| compound | space group | system | theory | formation energy [eV] |
|---|---|---|---|---|
| Zr6NiPd | Pm-3 | neutral Ni-site vacancy, nickel chemical potential at its upper limit | ML-DFT (r2SCAN) | 2.4 |